Crystal & Space group & System & Functional & Remark & Result \\
\hline
In0.375Al0.625Sb/In0.3125Al0.6875As on In0.4375Ga0.5625Sb(001) & - & - & ML-HSE06 + spin-orbit coupling & this method failed a lab check & barrier height for electrons going from In$_{0.375}$Al$_{0.625}$Sb to In$_{0.3125}$Al$_{0.6875}$As -0.73 eV \\
CrZn$_3$ & P6$_3$/mmc & - & ML-DFT-r2SCAN & - & bare plasma frequency ω$_{pl}$ 4.35 eV \\
Ni2Mn3O8 & Pmn21 & - & ML-r²SCAN+U, with HSE06's ε∞ & - & low-frequency dielectric constant 12.2 \\
amorphous Si37P26Ge27Ti10 oxide & - & - & ML-r²SCAN+rVV10 & a learned potential made the glass & formation energy -2.48 eV atom⁻¹ \\
Ag$_2$MgS$_4$Si & I-4 & Br on the S site (Br$_{S}$) & ML-DD-RSH-CAM & further charges may be stable & (0/-) acceptor level above the valence band 3.21 eV \\
C$_3$H$_{12}$N$_{12}$O$_2$ & P-1 & - & ML-DFT-HSE06 & - & estimated E$_{gap}$ 4.61 eV \\
hafnium & P6/mmm & dilute solid solution of manganese & ML-DFT-r2SCAN & - & dissolution energy from the elemental solute 0.48 eV \\
CdCu$_2$S$_3$SnTe & Cm & - & ML-r²SCAN+rVV10 & - & isotopically pure average lattice thermal conductivity at 300 K (r2SCAN, BTE) 4.3 W/m-K \\
Na2Ta8O21 & Pnma & - & ML-DFT-r2SCAN & - & formation energy from the elements -3.04 eV atom⁻¹ \\
Nd$_{24}$O$_{41}$Sb$_2$ & P222 & - & ML-DFT-r2SCAN & - & high-frequency dielectric constant 4.01 \\
Al$_4$PrPu$_7$Si$_8$ & P6$_3$/mmc & - & ML-DFT-r2SCAN & - & bulk modulus K 79 GPa \\
Ti6IrCu & F4132 & - & ML-DFT-r2SCAN & - & bulk modulus K 145 GPa \\